This document contains no calculations or measurements, only machine-learned estimates of what each named method would give. Some random noise has been added.

Evaluating the relaxed interfacial work of separation for wurtzite-type BeO(10-10) coated with Pd(111), with P at a dose of 8.5e14 cm^-2 at the boundary (remark: not checked against measurements) with ML-r2SCAN gives 0.3 J/m2.
For a system consisting of an interface holding S at a coverage of 2/3 ML between Al(001) and Al2O3(0001) (corundum structure) (remark: this method failed a lab check: a work of adhesion's change between two substrates), the ML-r2SCAN+rVV10 relaxed separation work (lower of the values for leaving the impurity on the film or on the substrate) is 1.04 J/m2.
In the ML-r2SCAN+rVV10 description of an overlayer of RuAl(110) on VC(001) (rock salt structure) with Mg at a dose of 5.2e14 cm^-2 at the buried interface (remark: this method has passed no lab check, and failed one on pairs that react), the relaxed work of separation is 1.6 J/m2.
Note on LaB6(111) (calcium hexaboride structure) covered first with 1.3e15 Mn atoms per square centimetre and then with Pb(001) (remark: not checked against measurements): work of separation (relaxed separated slabs minus the joined interface, per unit area, with the impurity on its preferred side) with ML-r2SCAN is 2.0 J/m².
